Crystal	Symmetry	System	Method	Remark	Result
interface of GaP with MgSSe (Se content 93.75%) on a (001) Hg<sub>0.5</sub>Cd<sub>0.5</sub>S substrate	-	-	ML-HSE06+SOC	this method failed a lab check	hole barrier from the first layer into the second 1.6 eV
Zr4Ti7Si3BiP9	I-4m2	-	ML-DFT-PBEsol	-	shear modulus 85 GPa
trigonal ZnMnS<sub>2</sub>	P3m1	at 300 K	ML-DFT-r2SCAN	-	isotopically pure lattice thermal conductivity 21 W/(m K)
RhSbO4	P21/c	-	ML-DFT-r2SCAN	-	predicted band gap 0.8 eV
melt-quenched amorphous Mo-B-P (38 at.% B and 10 at.% P, balance Mo)	-	-	ML-DFT-r2SCAN	a learned potential made the glass	density 8.0 g/cm³
cubic tin	Fm-3m	isolated Nb impurity	ML-DFT-r2SCAN	-	heat of solution from its element 1.8 eV
amorphous Hf74Si17Sc9 oxynitride with 81% N	-	-	ML-r²SCAN with HSE06's shift	a learned potential made the glass; this method failed a lab check	predicted Tauc gap 3.0 eV
PdPb<sub>2</sub>/SiGe(110) metal-semiconductor junction	-	-	ML-r²SCAN with HSE06 band edges	this method failed a lab check	electron barrier 0.8 eV
tetragonal LaHg<sub>3</sub>Ge(110) surface	I4mm	-	ML-DFT-r2SCAN	-	work function 3.8 eV
Ni3Sn on amorphous ZrO2	-	-	ML-DFT-r2SCAN	a learned potential made the glass	unrelaxed work of separation 0.9 J/m²
a-W-B-Zr (37 at.% B and 15 at.% Zr, balance W)	-	-	ML-DFT-r2SCAN	a learned potential made the glass	density 13.2 g/cm³
Mg3V on amorphous SiO2	-	-	ML-DFT-r2SCAN	a learned potential made the glass	unrelaxed work of separation 1.1 J/m²
rhombohedral CuPO<sub>3</sub>	R-3	Cu vacancy migration, ion charge: 1, path: the easiest	ML-r²SCAN on a learned potential's paths	-	migration barrier 0.5 eV
V6Te3Se2S4	I4/mmm	-	ML-r²SCAN+rVV10	-	predicted band gap 0.0 eV
Sc<sub>2</sub>Hf<sub>2</sub>O<sub>7</sub> deposited on GaN	-	-	ML-r²SCAN with hybrid band edges	a learned potential made the glass; this method failed a lab check	electron barrier 1.8 eV
melt-quenched amorphous indium silicon germanium oxide (In<sub>0.73</sub>Si<sub>0.19</sub>Ge<sub>0.08</sub>O<sub>1.635</sub>)	-	-	ML-r²SCAN+rVV10	a learned potential made the glass	formation energy -2.0 eV/atom
amorphous SiO<sub>2</sub>/HfO<sub>2</sub> interface modified by an oxide layer of 75 at.% Ra and 25 at.% Zr on a cation basis	-	-	ML-DFT-r2SCAN	a learned potential made the glass; this method failed a lab check; the HfO2 is largely crystalline	threshold shift -0.92 V
two-layer Pt<sub>2</sub>TlS<sub>3</sub> slab	-	-	ML-r²SCAN+rVV10	this method failed a lab check	work of separation 0.49 J/m²
body-centered cubic K(110)/TiO<sub>2</sub>(100) (P4<sub>2</sub>/mnm) interface	-	-	ML-r²SCAN+rVV10	this method failed a lab check	work of separation 1.0 J/m²
orthorhombic Y<sub>3</sub>Pt	Pnma	-	ML-DFT-r2SCAN	-	shear modulus 21 GPa
CaLuAl3O7	Cmm2	-	ML-r²SCAN, quasi-harmonic to first order	-	mean linear thermal expansion at 300 K by r2SCAN 7 10⁻⁶/K
monoclinic germanium disulfide	P2<sub>1</sub>/c	Sb atom occupying a Ge lattice site	ML-DD-RSH-CAM	further charges may be stable	transition level above valence band (+1/0) 2.4 eV
melt-quenched amorphous aluminum silicon yttrium oxide (Al<sub>0.61</sub>Si<sub>0.28</sub>Y<sub>0.11</sub>O<sub>1.64</sub>)	-	-	an ML model of a learned potential	-	density 3.0 g/cm³
GeTaN3	Pmn21	-	ML-DFT-r2SCAN	-	energy of formation -0.6 eV per atom
tetragonal Ba<sub>3</sub>ZnON<sub>2</sub>	P4/mmm	-	ML-DFT-r2SCAN	-	electronic permittivity 5.8
CuMgTi2O6	P-1	-	ML-r²SCAN+U and HSE06	-	static permittivity 18
Li2InAlSe4	I-4	-	ML-r²SCAN+rVV10	-	predicted band gap 2.7 eV
orthorhombic HfTiMn<sub>7</sub>Fe<sub>3</sub>	Fmmm	-	ML-DFT-r2SCAN	-	plasma frequency 2.0 eV
melt-quenched amorphous Al-N-Zr (27 at.% N and 26 at.% Zr, balance Al, 3.079 g/cc)	-	-	ML-r²SCAN+rVV10	a learned potential made the glass	formation energy -0.7 eV/atom
crystalline NbTaC<sub>2</sub>/ZrO<sub>2</sub> stack, interfacial oxygen 4.5 nm⁻²	-	-	ML-DFT-r2SCAN	a learned potential made the glass; this method failed a lab check	effective work function 3.8 eV
tetragonal ordered ScAl<sub>2.25</sub>Ga<sub>0.75</sub>Ag	I4/mmm	-	ML-DFT-r2SCAN	-	bulk modulus 94 GPa
melt-quenched amorphous tantalum silicon oxide (Ta<sub>0.51</sub>Si<sub>0.49</sub>O<sub>2.255</sub>)	-	-	an ML model of a learned potential	-	density 4.6 g/cm³